1. trigonal Pd2VSe6 (P-3m1), (01-13) surface: ML-DFT-PBEsol work function 5.3 eV
2. Mn4GaGe3 (R3), (01-12) surface: ML-DFT-r2SCAN work function 4.4 eV